# Approximate values from a learned model for real and hypothetical materials (not calculations)

SrSiN2 (P21/c), C on N's site by ML-DFT-HSE06 (remark: further charges may be stable) → transition level above valence band (0/-1) 1.4 eV
Ba5Sb4 (Cmce), Sn_Sb by ML-r2SCAN+rVV10 with HSE06 band edges (remark: further charges may be stable) → transition level above valence band (0/-1) 0.1 eV
AgGaTeS (Cc), Bi_S by ML-DD-RSH-CAM (remark: further charges may be stable) → transition level above valence band (0/-1) 1.0 eV
AgAlSe2 (R3m), V_Ag by ML-DFT-HSE06 (remark: further charges may be stable) → transition level above valence band (0/-1) 0.1 eV
InAlP2 (R3m), C_P by ML-r2SCAN with HSE06 band edges (remark: further charges may be stable) → transition level above valence band (0/-1) 0.0 eV
InGaN2 (I-42d), Mg_In by ML-DFT-HSE06 (remark: further charges may be stable) → transition level above valence band (0/-1) 0.0 eV
C28H40N2 (P-1), B_C by ML-r2SCAN with HSE06 band edges (remark: further charges may be stable) → transition level above valence band (0/-1) 2.6 eV
YCuO2 (P63/mmc), Cl_O by ML-r2SCAN with HSE06 band edges (remark: further charges may be stable) → transition level above valence band (0/-1) 2.8 eV
RbYO2 (R-3m), Cu_i by ML-DD-RSH-CAM (remark: further charges may be stable) → transition level above valence band (0/-1) 6.0 eV
norsethite BaMg(CO3)2 (R-3c), O_i by ML-r2SCAN with HSE06 band edges (remark: further charges may be stable) → transition level above valence band (0/-1) 2.3 eV
tilasite (CaMg(AsO4)F), S_F by ML-r2SCAN with HSE06 band edges (remark: further charges may be stable) → transition level above valence band (0/-1) 3.8 eV
Ga3AlN4 (P-43m), Si_N by ML-r2SCAN with HSE06 band edges (remark: further charges may be stable) → transition level above valence band (0/-1) 2.4 eV